Neural-network predictions for known or invented materials:

crystal & theory & remark & result \\
\hline
a-SiO$_2$ deposited on Ga$_2$AsP & ML-r2SCAN with hybrid band edges & a learned potential made the glass; this method failed a lab check & conduction-band edge of SiO$_2$ above that of Ga$_2$AsP 3.49 eV \\
a-(La$_2$O$_3$)$_{0.271}$(TiO$_2$)$_{0.516}$(SiO$_2$)$_{0.194}$(Al$_2$O$_3$)$_{0.019}$ & ML-r2SCAN+rVV10 & a learned potential made the glass & Young's modulus (Y) 91 GPa \\